ML-r²SCAN on a learned potential's paths predicts that barium interstitial migration in BaTlO(BO3) [Pnma] (ion charge: 2, path: the easiest) has a barrier height for migration of 0.25 eV. ML-HSE06 on a learned potential's paths predicts that potassium interstitial migration in K2AuSb [Cmcm] (ion charge: 1, path: the easiest) has a barrier height for migration of 0.03 eV. ML-r²SCAN on a learned potential's paths gives barium vacancy (V_Ba) diffusion in BaZrNb2O8 [P-3m1] (ion charge: 1, path: the easiest) a barrier height for migration of 1.67 eV. ML-r²SCAN on a learned potential's paths predicts that Mo migration by the vacancy mechanism in CrMoC [C2/m] (path: the easiest) has a barrier height for migration of 2.60 eV. ML-r²SCAN on a learned potential's paths predicts that strontium interstitial migration in strontium dialuminate (SrAl4O7) [C2/c] (ion charge: 2, path: the easiest) has a barrier height for migration of 1.17 eV. ML-HSE06 on a learned potential's paths gives O migration by the vacancy mechanism in Sr3Ga2O6 [I4/mmm] (charge: -2, path: the easiest) a barrier height for migration of 0.59 eV. ML-r²SCAN on a learned potential's paths gives aluminum vacancy (V_Al) diffusion in BiAlO3 [Pbam] (ion charge: 2, path: the easiest) a barrier height for migration of 2.78 eV. ML-HSE06 on a learned potential's paths predicts that zinc vacancy (V_Zn) diffusion in zinc sulfide (ZnS) [F-43m] (ion charge: 2, path: the easiest) has a barrier height for migration of 1.24 eV. ML-r²SCAN on a learned potential's paths predicts that scandium vacancy (V_Sc) diffusion in CuSc2 [I4/mcm] (path: the easiest) has a barrier height for migration of 0.43 eV. ML-r²SCAN on a learned potential's paths predicts that tellurium vacancy (V_Te) diffusion in Rh7Sb4Te4 [C2/m] (path: the easiest) has a barrier height for migration of 2.16 eV. ML-r²SCAN on a learned potential's paths gives Cs migration by the vacancy mechanism in Cs3Rb(SeO3)2 [P-3m1] (charge: 2, path: the easiest) a barrier height for migration of 0.47 eV. ML-r²SCAN on a learned potential's paths gives Au migration by the interstitial mechanism in CaMgAu [Pnma] (path: the easiest) a barrier height for migration of 0.52 eV. ML-HSE06 on a learned potential's paths predicts that neodymium vacancy (V_Nd) diffusion in neodymium zirconate (Nd2Zr2O7) [Fd-3m] (ion charge: 3, path: the easiest) has a barrier height for migration of 2.55 eV. ML-HSE06 on a learned potential's paths gives Li migration by the interstitial mechanism in Li2LuSiN3 [C2/m] (charge: 2, path: the easiest) a barrier height for migration of 0.51 eV. ML-r²SCAN on a learned potential's paths predicts that barium vacancy (V_Ba) diffusion in Ba3Yb2O5S [P4/mmm] (ion charge: 2, path: the easiest) has a barrier height for migration of 1.42 eV. ML-r²SCAN+rVV10 on a learned potential's paths predicts that yttrium vacancy (V_Y) diffusion in Y5CuBi3 [P63/mcm] (path: the easiest) has a barrier height for migration of 1.12 eV. ML-r²SCAN+rVV10 on a learned potential's paths predicts that selenium interstitial migration in Zn5Te4Se [P3m1] (path: the easiest) has a barrier height for migration of 0.55 eV. ML-r²SCAN on a learned potential's paths predicts that lithium vacancy (V_Li) diffusion in Li3LuO3 [R-3] (ion charge: 2, path: the easiest) has a barrier height for migration of 0.58 eV. ML-r²SCAN on a learned potential's paths gives nitrogen vacancy (V_N) diffusion in Ti3TaN4 [Pm-3m] (path: the easiest) a barrier height for migration of 2.83 eV. ML-r²SCAN+rVV10 on a learned potential's paths predicts that chlorine vacancy (V_Cl) diffusion in KTlGe2Cl6 [C2/c] (ion charge: -1, path: the easiest) has a barrier height for migration of 0.35 eV. ML-r²SCAN on a learned potential's paths gives nickel vacancy (V_Ni) diffusion in CoNi3 [Pm-3m] (path: the easiest) a barrier height for migration of 1.19 eV. ML-HSE06 on a learned potential's paths predicts that lanthanum interstitial migration in La5Nb2O12 [C2/m] (ion charge: 3, path: the easiest) has a barrier height for migration of 2.00 eV. ML-HSE06 on a learned potential's paths gives beryllium interstitial migration in beryllium selenide (BeSe) [F-43m] (ion charge: 2, path: the easiest) a barrier height for migration of 0.57 eV. ML-HSE06 on a learned potential's paths predicts that oxygen vacancy (V_O) diffusion in C6H8O2 [C2/m] (ion charge: -2, path: the easiest) has a barrier height for migration of 1.07 eV.